These calculated values have been blurred a little, so none is exact

Task: estimate the approximate r2SCAN result for diffusing Be interstitials in charge state +2 in monoclinic HfO2.
Answer: migration barrier (along [0 0 1]) 0.68 eV